crystal; symmetry; system; theory; remark; result
La12Ni7; Im-3; -; ML-DFT (r2SCAN); -; modulus of rigidity 10.9 GPa
GdNdH2O2; I-42d; (102) surface; ML-DFT (r2SCAN); -; E_surf 0.99 J m⁻²
interface of In₀.₃₁₂₅Al₀.₄₃₇₅Ga₀.₂₅N with AlGaN (Al fraction 0.125), (0001) orientation, at the in-plane lattice constant of In₀.₃₁₂₅Al₀.₆₈₇₅N; -; -; ML-HSE06 with spin–orbit coupling; this method failed a lab check; band offset VBM(In₀.₃₁₂₅Al₀.₄₃₇₅Ga₀.₂₅N) − VBM(Al₀.₁₂₅Ga₀.₈₇₅N) 0.06 eV
CsAuO; I4/mmm; evaluated at temperature T = 300 K; ML-DFT (r2SCAN); -; phonon thermal conductivity of the isotopically pure crystal 1.42 W/(m K)
Ba₆AsS₂Cl₃; C2/m; -; ML-r2SCAN+rVV10; -; predicted energy gap 0.00 eV
CaLaMgSbO₆; P2₁; -; ML-r2SCAN0; -; static k value 15.2
MoP(0001) [P6̄m2]/Li₃As(0001) [P6₃/mmc] stack; -; -; ML-r2SCAN+rVV10 with HSE06 band edges; this method failed a lab check; n-type Schottky barrier height -0.24 eV
Sc; P6/mmm; dilute Ag solute; ML-DFT (r2SCAN); -; solution energy relative to the elemental solute -0.20 eV
Ir(111) on top of CoSi(001) (FeSi type); -; -; ML-r2SCAN+rVV10; this method failed a lab check; interface separation energy 4.32 J m⁻²
Fr2RbRhF6; Fm-3m; -; ML-hybrid DFT (HSE06); -; predicted energy gap 4.69 eV
MgTl₂PdF₆; P3̄m1; -; ML-hybrid DFT (HSE06); -; predicted energy gap 3.55 eV
Hf₂ON₂; Cc; -; ML-DFT (r2SCAN); -; average linear thermal expansivity at T = 300 K 4.7 ppm/K